Estimated by a model fitted to DFT

Within ML-r²SCAN+rVV10, a Sb(0001) (R-3m)/BaO2(001) (I4/mmm) junction (remark: this method failed a lab check: work of separation) is found to have a work of separation of 0.39 J/m².
V(110) on a Mo-terminated Mo3Si(001) substrate was studied in ML-r²SCAN+rVV10 (remark: this method has passed no lab check, and failed one on pairs that react), where its work of separation equals 5.16 J/m².
Fd-3m Si(110) on Cmc21 ZrGeTe4(010) was studied in ML-r²SCAN+rVV10, where its work of separation equals 0.8 J/m².
Within ML-r²SCAN+rVV10, a TaN(10-11) (P-6m2)/Li3As(0001) (P63/mmc) junction (remark: this method failed a lab check: work of separation) is found to have a work of separation of 1.97 J/m².
a NbAs(001) (I41md)/YB2(10-11) (P6/mmm) junction was studied in ML-r²SCAN+rVV10, where its work of separation equals 3.27 J/m².
Within ML-r²SCAN+rVV10, a SnSe(010) (Cmcm)/KCuO2(010) (Cmcm) junction is found to have a work of separation of 0.23 J/m².
Pa-3 PdSb2(110) on I4/mmm OsAl2(101) was studied in ML-r²SCAN+rVV10 (remark: this method failed a lab check: work of separation), where its work of separation equals 2.54 J/m².
Within ML-r²SCAN+rVV10, a Nb2Se3(10-1) (P21/m)/InP(110) (F-43m) junction (remark: this method failed a lab check: work of separation) is found to have a work of separation of 0.42 J/m².
Within ML-r²SCAN+rVV10, Ti(0001) on an Y2SiO5(001) substrate (remark: this method failed a lab check: a work of adhesion's change between two substrates) is found to have a work of separation of 1.81 J/m².
Within ML-r²SCAN+rVV10, a Rh2S3(100) (Pbcn)/SrSe(100) (Fm-3m) junction is found to have a work of separation of 1.12 J/m².
Within ML-r²SCAN+rVV10, a Bi2Te2Se(0001) (R-3m)/MgCl2(0001) (P-3m1) junction is found to have a work of separation of 0.17 J/m².
a KF(100) (Fm-3m)/ZnCr2O4(100) (Fd-3m) junction was studied in ML-r²SCAN+rVV10, where its work of separation equals 0.77 J/m².
a Ru(0001) (P63/mmc)/NaYS2(0001) (R-3m) junction was studied in ML-r²SCAN+rVV10 (remark: this method failed a lab check: work of separation), where its work of separation equals 0.54 J/m².
an YGe3(021) (Cmcm)/Nb6C5(11-1) (C2/m) junction was studied in ML-r²SCAN+rVV10, where its work of separation equals 2.8 J/m².
Within ML-r²SCAN+rVV10, a CsF(100) (Fm-3m)/SrAs(10-10) (P-62m) junction is found to have a work of separation of 0.68 J/m².
a ZrNi3(0001) (P63/mmc)/NbBO4(110) (I41/amd) junction was studied in ML-r²SCAN+rVV10 (remark: this method failed a lab check: work of separation), where its work of separation equals 2.33 J/m².